Properties predicted by machine learning for materials that may not exist (not simulated directly):

Within ML-r2SCAN+rVV10, AgAs3Ni6Sb9 (space group Pmm2) is found to have a lowest plasmon of 17.4 eV. Hf4NiCu (space group P4/mmm) was studied in ML-r²SCAN, where its cohesive energy equals 5.90 eV/atom.